Surrogate-model predictions for real and hypothetical materials (not first-principles results)

We ran ML-HSE06 on CaLu2Mg2Hf3O12 in P-1 and found that its estimated Eg^dir is 6.33 eV.
When Nb5Sc4Fe in P4/mmm is calculated with ML-r2SCAN, the Pugh's ratio B/G is 2.84.